Machine-learning estimates, not calculations

## CoSi2(111) covered by Pt(100)
estimated r2SCAN+rVV10 results
work of separation: 4.53 J/m²

## Ac(111) covered by ZrNi3(0001)
estimated r2SCAN+rVV10 results
work of separation: 2.82 J/m²